1. Ni₂₇As₄₂Te₃₁ glass (at.%): ML-r2SCAN (remark: a learned potential made the glass) DC dielectric constant 21.5
2. Al₀.₅₄Hf₀.₄₆O₀.₆₉N₀.₆₉ glass: ML-r2SCAN (remark: a learned potential made the glass) DC dielectric constant 16.3
3. amorphous Zn37In37Mg26 oxide: ML-r2SCAN (remark: a learned potential made the glass) DC dielectric constant 13.3
4. Se₇₀Si₃₀ glass: ML-r2SCAN (remark: a learned potential made the glass) DC dielectric constant 5.75
5. amorphous Al44Sc31Ta25 oxide: ML-r2SCAN (remark: a learned potential made the glass) DC dielectric constant 14.8
6. Hf₀.₃₅Bi₀.₃₃Al₀.₃₂O₀.₈₂N₀.₅₇ glass: ML-r2SCAN (remark: a learned potential made the glass) DC dielectric constant 20.9
7. Ga₂O₃–ZnO–GeO₂–In₂O₃ glass (24.7 mol% Ga₂O₃, 38.4 mol% ZnO, 24.7 mol% GeO₂, 12.3 mol% In₂O₃): ML-r2SCAN (remark: a learned potential made the glass) DC dielectric constant 12.1
8. MgO–SnO₂–P₂O₅ glass (58.5 mol% MgO, 35.1 mol% SnO₂, 6.4 mol% P₂O₅): ML-r2SCAN (remark: a learned potential made the glass) DC dielectric constant 11.3